# Learned estimates of DFT results for possibly hypothetical materials (not simulated directly)

Calculations on the (210) surface of Sc5Tl2In3F30 (Fm-3m) with ML-r2SCAN yield an ionization energy of 9.03 eV.
With ML-r2SCAN+rVV10, we obtain for the (100) surface of FrSnSe2S (P-1) an ionization energy of 4.90 eV.
Calculations on the (10-17) surface of Lu2CuFeO5 (R3m) with ML-r2SCAN+U yield an ionization energy of 4.73 eV.
Calculations on the (11-1) surface of Rb2Zn2O3 (P21/c) with ML-r2SCAN yield an ionization energy of 3.00 eV.
Calculations on the (0001) surface of BiAsSe3 (R-3) with ML-r2SCAN+rVV10 yield an ionization energy of 5.69 eV.
With ML-r2SCAN, we obtain for the (010) surface of Bi2MgS4 (P21/c) an ionization energy of 5.85 eV.
Calculations on the (101) surface of Mg7Te2Se5 (I-4m2) with ML-r2SCAN+rVV10 yield an ionization energy of 5.95 eV.
With ML-r2SCAN, we obtain for the (11-20) surface of ZnTiO3 (R-3) an ionization energy of 7.28 eV.
Calculations on the (001) surface of CsBi3S5 (Pnma) with ML-r2SCAN yield an ionization energy of 5.20 eV.
Calculations on the (101) surface of orthorhombic K2Cd2(SO4)3 with ML-r2SCAN yield an ionization energy of 6.38 eV.
Calculations on the (100) surface of Bi2OS2 (C2/m) with ML-r2SCAN+D4 yield an ionization energy of 5.51 eV.
With ML-r2SCAN, we obtain for the (101) surface of Sr2AcAlO5 (I4/mcm) an ionization energy of 4.80 eV.